Predictions of a model fitted to DFT for materials that may not exist (not first-principles results):

When a potassium iodide (110)/rubidium iodide (110) stack is calculated with ML-r2SCAN+rVV10 with HSE06 band edges, the valence-band offset (KI minus RbI) is 0.09 eV.

When Fd-3m C(110) on Fm-3m ScN(100) is calculated with ML-r2SCAN+rVV10 with HSE06 band edges, the valence-band offset (C minus ScN) is -1.14 eV.

When a Mg2NF(001)/HfGeTe4(010) stack is calculated with ML-r2SCAN+rVV10 with HSE06 band edges, the valence-band offset (Mg2NF minus HfGeTe4) is -0.74 eV.

We ran ML-r2SCAN+rVV10 with HSE06 band edges on a magnesium silicon arsenide (110)/magnesium germanium arsenide (110) stack and found that its valence-band offset (MgSiAs2 minus MgGeAs2) is -0.21 eV.

We ran ML-r2SCAN+rVV10 with HSE06 band edges on F-43m InP(110) on I-42d CuGaSe2(110) and found that its valence-band offset (InP minus CuGaSe2) is -0.22 eV.

We ran ML-r2SCAN+rVV10 with HSE06 band edges on a strontium fluoride (110)/tin monosulfide (100) stack and found that its valence-band offset (SrF2 minus SnS) is -4.64 eV.

We ran ML-r2SCAN+rVV10 with HSE06 band edges on Fm-3m CaS(100) on P3221 SiO2(10-10) and found that its valence-band offset (CaS minus SiO2) is 2.42 eV.

When Fm-3m Li2S(111) on Pnma SrGd2O4(001) is calculated with ML-r2SCAN+rVV10 with HSE06 band edges (remark: 4f levels left out), the valence-band offset (Li2S minus SrGd2O4) is 0.70 eV.

When a Bi4Te3(10-14)/gallium arsenide (111)B stack, lattice match 2 is calculated with ML-r2SCAN+rVV10 with HSE06 band edges, the valence-band offset (Bi4Te3 minus GaAs) is 0.16 eV.

We ran ML-r2SCAN+rVV10 with HSE06 band edges on a bismuth selenide (0001)/tellurium dioxide (100) stack and found that its valence-band offset (Bi2Se3 minus TeO2) is 0.56 eV.

We ran ML-r2SCAN+rVV10 with HSE06 band edges on Fm-3m ThO2(110) on P-3m1 Pr2O3(0001) (remark: 4f levels left out) and found that its valence-band offset (ThO2 minus Pr2O3) is -0.36 eV.

We ran ML-r2SCAN+rVV10 with HSE06 band edges on a zinc telluride (100)/NbBO4(110) stack and found that its valence-band offset (ZnTe minus NbBO4) is 3.97 eV.

When a hexagonal cadmium sulfide (11-20)/barium zirconate (100) stack is calculated with ML-r2SCAN+rVV10 with HSE06 band edges, the valence-band offset (CdS minus BaZrO3) is 1.11 eV.

When a magnesium iodide (0001)/aluminum titanate (023) stack is calculated with ML-r2SCAN+rVV10 with HSE06 band edges, the valence-band offset (MgI2 minus Al2TiO5) is 1.40 eV.

When I-42d AgAlTe2(101) on P-4m2 CdZnTe2(100) [zincblende (110)] is calculated with ML-r2SCAN+rVV10 with HSE06 band edges, the valence-band offset (AgAlTe2 minus CdZnTe2) is -0.15 eV.

When a magnesium antimonate (001)/tetragonal barium titanate (100) stack is calculated with ML-r2SCAN+rVV10 with HSE06 band edges, the valence-band offset (MgSb2O6 minus BaTiO3) is -0.52 eV.

We ran ML-r2SCAN+rVV10 with HSE06 band edges on a barium tungstate (001)/KNdTe2(10-11) stack (remark: 4f levels left out) and found that its valence-band offset (BaWO4 minus KNdTe2) is -3.66 eV.

We ran ML-r2SCAN+rVV10 with HSE06 band edges on a BaCu2O2(001)/platinum dioxide (010) stack and found that its valence-band offset (BaCu2O2 minus PtO2) is 0.42 eV.

We ran ML-r2SCAN+rVV10 with HSE06 band edges on an antimony trisulfide (100)/ruthenium diselenide (100) stack and found that its valence-band offset (Sb2S3 minus RuSe2) is -0.15 eV.

We ran ML-r2SCAN+rVV10 with HSE06 band edges on a zinc germanium arsenide (110)/copper niobium sulfide (100) stack and found that its valence-band offset (ZnGeAs2 minus Cu3NbS4) is 0.66 eV.

We ran ML-r2SCAN+rVV10 with HSE06 band edges on an antimony trisulfide (100)/yttrium tantalate (001) stack and found that its valence-band offset (Sb2S3 minus YTaO4) is 2.55 eV.

When I-4 InPS4(100) on Fm-3m MnSe(100) is calculated with ML-r2SCAN+rVV10 with HSE06 band edges, the valence-band offset (InPS4 minus MnSe) is -2.23 eV.

We ran ML-r2SCAN+rVV10 with HSE06 band edges on a Ge2ON2(100)/holmium oxide (100) stack (remark: 4f levels left out) and found that its valence-band offset (Ge2ON2 minus Ho2O3) is -0.34 eV.

When P42/mnm MgF2(110) on Pnma GeSe(001) is calculated with ML-r2SCAN+rVV10 with HSE06 band edges, the valence-band offset (MgF2 minus GeSe) is -6.19 eV.

When a sodium iodide (100)/Cu2ZnSiTe4(001) stack is calculated with ML-r2SCAN+rVV10 with HSE06 band edges, the valence-band offset (NaI minus Cu2ZnSiTe4) is -2.07 eV.

We ran ML-r2SCAN+rVV10 with HSE06 band edges on Pnma Na2S5(110) on Fd-3m Ge(100) and found that its valence-band offset (Na2S5 minus Ge) is -1.53 eV.

When a potassium sulfate (100)/rhombohedral barium titanate (11-20) stack is calculated with ML-r2SCAN+rVV10 with HSE06 band edges, the valence-band offset (K2SO4 minus BaTiO3) is -1.04 eV.

We ran ML-r2SCAN+rVV10 with HSE06 band edges on F-43m InAs(110) on I23 Bi12GeO20(110) and found that its valence-band offset (InAs minus Bi12GeO20) is 1.70 eV.

When a palladium disulfide (001)/potassium zinc fluoride (100) stack is calculated with ML-r2SCAN+rVV10 with HSE06 band edges, the valence-band offset (PdS2 minus KZnF3) is 2.26 eV.

We ran ML-r2SCAN+rVV10 with HSE06 band edges on a LiRhO2(10-14)/rubidium selenide (110) stack, lattice match 3 and found that its valence-band offset (LiRhO2 minus Rb2Se) is 0.12 eV.

When a TaRuSb(110)/AlInAs2(001) [zincblende (100)] stack is calculated with ML-r2SCAN+rVV10 with HSE06 band edges, the valence-band offset (TaRuSb minus AlInAs2) is 0.37 eV.

We ran ML-r2SCAN+rVV10 with HSE06 band edges on I4/mmm Ba3In2O6(001) on I-42d CuInS2(101) and found that its valence-band offset (Ba3In2O6 minus CuInS2) is -0.98 eV.